Properties predicted by machine learning for materials that may not exist:

Calculations on melt-quenched amorphous Se-Ge-Te (36 at.% Ge and 5 at.% Te, balance Se) with ML-r2SCAN with HSE06's shift (remark: a learned potential made the glass; this method failed a lab check) yield an estimated band gap energy by the Tauc method of 1.3 eV.